Approximate values from a learned model for real and hypothetical materials:

At the ML-r2SCAN level, Zr3Cu4Sn2 (P-62m) shows an interband contribution to ε2 at 1.5 eV of 24.3.